Estimated by a model fitted to DFT

ML-HSE06 predicts that a complex of B on the Si site and Be in place of one C atom in 4H-SiC (space group P63mc) has a reaction energy gain for B_Si(0) + Be_C(+1) → B_Si–Be_C(+1) of 2.21 eV. ML-HSE06 gives a W atom occupying a Hf site beside substitutional La on the Hf sublattice in ferroelectric orthorhombic HfO2 a complex binding energy with E_F at the conduction band's bottom of -0.34 eV.